Formula; Method; Remark; Hole barrier from the first layer into the second layer [eV]
AlAs/Si0.5625Ge0.4375 on GaAs(110); ML-HSE06 + spin-orbit coupling; this method failed a lab check; -0.82
GaAs/InxAl1−xP (x = 0.25) heterostructure on a (001) In0.1875Ga0.8125P substrate; ML-HSE06 + spin-orbit coupling; this method failed a lab check; 1.02
AlAs/GaP heterostructure on a (001) GaAs substrate; ML-HSE06 + spin-orbit coupling; this method failed a lab check; -0.29
In0.9375Al0.0625As0.9375Sb0.0625/AlP0.125Sb0.875 on InP(110); ML-HSE06 + spin-orbit coupling; this method failed a lab check; -0.12
GaAs/AlxGa1−xP (x = 0.625) heterostructure on a (001) InP substrate; ML-HSE06 + spin-orbit coupling; this method failed a lab check; 0.56
InxGa1−xP (x = 0.4375)/Al0.9375Ga0.0625As0.3125P0.6875 heterostructure on a (001) Si0.0625Ge0.9375 substrate; ML-HSE06 + spin-orbit coupling; this method failed a lab check; 0.26
InxGa1−xAs (x = 0.5625)/In0.125Al0.875As0.6875P0.3125 heterostructure on a (001) In0.625Al0.375As substrate; ML-HSE06 + spin-orbit coupling; this method failed a lab check; 0.36
GaAs0.9375P0.0625/AlP0.9375Sb0.0625 on GaP(001); ML-HSE06 + spin-orbit coupling; this method failed a lab check; 0.87
AlxGa1−xAs (x = 0.1875)/InxAl1−xP (x = 0.375) heterostructure on a (001) In0.3125Ga0.6875As substrate; ML-HSE06 + spin-orbit coupling; this method failed a lab check; 0.64
Al0.5625Ga0.4375As0.4375Sb0.5625/GaSb heterostructure on a (001) InAs substrate; ML-HSE06 + spin-orbit coupling; this method failed a lab check; -0.39
Si1−xGex (x = 0.875)/Si1−xGex (x = 0.6875) heterostructure on a (001) Si0.3125Ge0.6875 substrate; ML-HSE06 + spin-orbit coupling; this method failed a lab check; 0.19
AlAs1−xPx (x = 0.8125)/ZnxCd1−xS (x = 0.625) heterostructure on a (001) AlAs0.9375P0.0625 substrate; ML-HSE06 + spin-orbit coupling; this method failed a lab check; 0.74
In0.5Al0.1875Ga0.3125As/InxAl1−xAs (x = 0.8125) heterostructure on a (001) GaAs substrate; ML-HSE06 + spin-orbit coupling; this method failed a lab check; -0.11
MgxZn1−xO (x = 0.3125)/InxAl1−xN (x = 0.125) heterostructure on a (10−10) GaN substrate; ML-HSE06 + spin-orbit coupling; this method failed a lab check; 0.21
MgS1−xSex (x = 0.8125)/InxAl1−xP (x = 0.8125) heterostructure on a (110) GaSb substrate; ML-HSE06 + spin-orbit coupling; this method failed a lab check; -1.43
MgS/Cd0.0625Mg0.9375Se on GaAs(001); ML-HSE06 + spin-orbit coupling; this method failed a lab check; -0.99
Al0.3125Ga0.6875As0.625Sb0.375/Al0.5625Ga0.4375As0.9375Sb0.0625 heterostructure on a (001) GaAs substrate; ML-HSE06 + spin-orbit coupling; this method failed a lab check; 0.60
InxAl1−xP (x = 0.875)/InxGa1−xAs (x = 0.25) heterostructure on a (001) InP substrate; ML-HSE06 + spin-orbit coupling; this method failed a lab check; -0.56
Hg0.5Zn0.5S0.3125Te0.6875/Hg0.5625Zn0.4375S0.375Te0.625 heterostructure on a (110) CdSe0.625Te0.375 substrate; ML-HSE06 + spin-orbit coupling; this method failed a lab check; 0.01
MgS/InxAl1−xAs (x = 0.6875) heterostructure on a (110) GaAs substrate; ML-HSE06 + spin-orbit coupling; this method failed a lab check; -2.49
AlxGa1−xSb (x = 0.3125)/GaSb heterostructure on a (001) InAs0.5625P0.4375 substrate; ML-HSE06 + spin-orbit coupling; this method failed a lab check; -0.14
Ge1−xSnx (x = 0.125)/Si1−xGex (x = 0.5625) heterostructure on a (001) Si0.28125Ge0.71875 substrate; ML-HSE06 + spin-orbit coupling; this method failed a lab check; 0.65
MgxZn1−xO (x = 0.3125)/AlxGa1−xN (x = 0.5625) heterostructure on a (10−10) GaN substrate; ML-HSE06 + spin-orbit coupling; this method failed a lab check; 0.12
InxGa1−xP (x = 0.5625)/GaAs1−xPx (x = 0.0625) heterostructure on a (001) GaAs substrate; ML-HSE06 + spin-orbit coupling; this method failed a lab check; -0.42
In0.1875Al0.8125P/In0.5Ga0.5As on AlAs(001); ML-HSE06 + spin-orbit coupling; this method failed a lab check; -0.98
MgS1−xSex (x = 0.75)/InxAl1−xP (x = 0.875) heterostructure on a (001) InP substrate; ML-HSE06 + spin-orbit coupling; this method failed a lab check; -1.40
ZnS1−xTex (x = 0.5)/MgS1−xTex (x = 0.125) heterostructure on a (001) GaAs substrate; ML-HSE06 + spin-orbit coupling; this method failed a lab check; 1.14
In0.25Ga0.75As0.75Sb0.25/GaAs1−xSbx (x = 0.875) heterostructure on a (001) InP substrate; ML-HSE06 + spin-orbit coupling; this method failed a lab check; -0.47
InxAl1−xAs (x = 0.125)/AlxGa1−xAs (x = 0.8125) heterostructure on a (110) GaSb substrate; ML-HSE06 + spin-orbit coupling; this method failed a lab check; -0.06
Si1−xGex (x = 0.90625)/GaAs1−xPx (x = 0.0625) heterostructure on a (001) Ge substrate; ML-HSE06 + spin-orbit coupling; this method failed a lab check; 0.50
GaN/Mg0.3125Cd0.125Zn0.5625O on GaN(0001); ML-HSE06 + spin-orbit coupling; this method failed a lab check; 0.15
In0.8125Ga0.1875As0.5P0.5/AlAs0.75Sb0.25 on GaAs(001); ML-HSE06 + spin-orbit coupling; this method failed a lab check; 0.03